Surrogate-model predictions

compound, method, work of separation W_sep [J m-2]
tetragonal FeNi(101) grown on hexagonal MoC(11-20), estimated r2SCAN+rVV10, 4.28